According to ML-r2SCAN+rVV10, FH2HoO2 (P21/m) has an elastic constant (C12) of 59 GPa.

According to ML-r2SCAN, Cu6Er2Ge5Si2Zr3 (Cm) has an elastic constant (C11) of 223 GPa.

At the ML-r2SCAN+rVV10 level, AgSe3SiTl (C2/m) shows a distance to the next valence band of 0.144 eV.

At the ML-r2SCAN level, Ag2BaCl8 (I422) shows a size of hydrostatic d of 0.03 pC/N.

According to ML-r2SCAN and r2SCAN+rVV10, BaCa2Se3 (P-3m1) has an ionic permittivity of 6.6.

According to ML-r2SCAN, AgC3O3N2H3S (P2/c) has a highest phonon frequency of 3316 cm-1.

According to ML-r2SCAN + SOC, F18Ir3K2NaRb6 (P-1) has a conduction spin splitting of 0.0 meV.

According to ML-r2SCAN, AlPt4Sr2Zn3 (P-4m2) has a reflectance (650 nm) of 65.2 %.

At the ML-r2SCAN level, Ni2TlZr5 (I4/mcm) shows a resistivity times mean free path along worst axis of 27.9 ×10⁻¹⁶ Ω m².

At the ML-r2SCAN level, the NPdTi2 (10-11) surface (P63/mmc) shows a tensile surface stress averaged over directions of 1.42 N/m.

According to ML-r2SCAN shifted to the HSE06 gap, RaNiBrO6 (P312) has an onset of direct absorption at 10 per μm of 2.86 eV.

At the ML-r2SCAN level, TiBe11Si (I4/mcm) shows a hydrostatic bulk modulus of 126 GPa.

According to ML-r2SCAN+U, InMoO6Ta (P42nm) has a universal anisotropy index of 1.49.

At the ML-r2SCAN level, NaEr3Si2O9 (P-1) shows a vibrational free energy (298 K) of 48 meV/atom.

According to ML-r2SCAN+rVV10, Pt(100) (Fm-3m)/Ho(0001) (P63/mmc), fit 4 has a contact potential of 2.37 eV.

At the ML-r2SCAN+rVV10 shifted to the HSE06 gap level, K3Se2SiTaTe6 (P-1) shows an onset of direct absorption at 1 per μm of 1.57 eV.